{"formula": "Ge₂₇As₃₈Se₃₅ glass", "xc": "ML-hybrid DFT (HSE06)", "remark": "a learned potential made the glass", "predicted electronic band gap ignoring tail states [eV]": 1.78}
{"formula": "MgCr₂Se₄", "sg": "Fd-3m", "xc": "ML-hybrid DFT (HSE06)", "predicted band gap E_g [eV]": 1.68}
{"formula": "C7H11NO4", "sg": "P21", "xc": "ML-DFT (r2SCAN)", "average LTC at 300 K excluding isotope scattering, from r2SCAN Boltzmann transport calculations [W/m·K]": 1.42}
{"formula": "Tb3Pd3Zn8", "sg": "Imm2", "case": "(100) surface", "xc": "ML-RPBE", "RPBE ΔE_ads(*H) [eV]": -0.33}
{"formula": "ordered Ba₀.₅Ca₀.₅MgAl", "sg": "P-3m1", "xc": "ML-DFT (r2SCAN)", "free-carrier plasma frequency [eV]": 3.25}
{"formula": "ZrCu₃O₄", "sg": "Pm-3n", "xc": "ML-r2SCAN+U", "predicted band gap E_g [eV]": 0.00}
{"formula": "I4/m Nb5Se4(110) on Fd-3m Gd2Ti2O7(110)", "xc": "ML-r2SCAN+rVV10 with HSE06 band edges", "remark": "this method failed a lab check; 4f levels left out", "Schottky barrier height for electrons [eV]": 0.60}
{"formula": "MgPtO₂", "sg": "Fm-3m", "xc": "ML-DFT (r2SCAN)", "compression modulus [GPa]": 193}